# A fitted model's guesses for known or invented materials (not calculations)

Al2 Ge1 S1 in P-4m2, No. 115, at 300 K by ML-r²SCAN+rVV10 => isotope-pure lattice thermal conductivity (LTC) 28.4 W/(m·K)
F7 H4 P4 Sr1 in Cm, No. 8, at 300 K by ML-r²SCAN => isotope-pure lattice thermal conductivity (LTC) 0.96 W/(m·K)
In2 Mg1 Se2 Te2 in Cccm, No. 66, at 300 K by ML-r²SCAN+rVV10 => isotope-pure lattice thermal conductivity (LTC) 2.39 W/(m·K)
Bi1 Dy3 K4 S8 in R-3m, No. 166, temperature: 300 by ML-r²SCAN => average LTC at 300 K excluding isotope scattering, from r2SCAN Boltzmann transport calculations 2.51 W/(m·K)
RbBa3CaTlO9 in P-3m1, at 300 K by ML-r²SCAN => isotope-pure lattice thermal conductivity (LTC) 1.65 W/(m·K)
NaYbSiO4 in Pnma, at 300 K by ML-r²SCAN => isotope-pure lattice thermal conductivity (LTC) 5.4 W/(m·K)
Al3 Ga1 Ge1 S5 Se1 in Cc, No. 9, at 300 K by ML-r²SCAN => isotope-pure lattice thermal conductivity (LTC) 6.1 W/(m·K)
Lu1 O19 Sb7 in Pc, No. 7, temperature: 300 by ML-r²SCAN => average LTC at 300 K excluding isotope scattering, from r2SCAN Boltzmann transport calculations 8.2 W/(m·K)
As4 Ga1 Ge2 Li1 in P-1, No. 2, at 300 K by ML-r²SCAN => isotope-pure lattice thermal conductivity (LTC) 10.3 W/(m·K)
Au9 P3 Pd6 S7 Se6 in Fmm2, No. 42, at 300 K by ML-r²SCAN => isotope-pure lattice thermal conductivity (LTC) 1.90 W/(m·K)
CdZnP in C2/m, at 300 K by ML-r²SCAN+rVV10 => isotope-pure lattice thermal conductivity (LTC) 1.98 W/(m·K)
Al1 As1 Ca2 N4 in P21/m, No. 11 by ML-r²SCAN => average LTC at 300 K excluding isotope scattering, from r2SCAN Boltzmann transport calculations 13.0 W/(m·K)